Estimates, from a fitted model

# ML-estimated electron effective mass [m0]; ML-estimated isotropic shear modulus [GPa]; ML-estimated melting temperature T_m [kelvins]
TlSe₀.₉₅S₀.₀₅ | 0.29, 12.3, 790
titanium silver lead sulfide TiAg₈PbS₇ | 0.46, 14.0, 1000
Cu₀.₀₅TiO₀.₃S₁.₇ | 0.59, 32.1, 1500
sodium cesium silicide Na₀.₁₅Cs₀.₈₅Si | 0.8, 7.1, 800
aluminum gallium nitride Al₀.₉₉Ga₀.₀₁N | 0.36, 132, 2800
Ge₀.₉₅Mn₀.₀₅Se₂ | 1.3, 12.8, 920
erbium cadmium oxide Er₂CdO₄ | 0.45, 53, 2100
indium gallium mercury oxide InGaHgO₄ | 0.20, 46.5, 1600
beryllium gallium selenide Be₂Ga₂Se₅ | 0.26, 29.5, 1300
In0.75Ga0.25N | 0.08, 68, 1700
InBCu₃O₆ | 2.6, 46.0, 1500
Zn₃As₁.₅P₀.₅ | 0.12, 32.1, 1300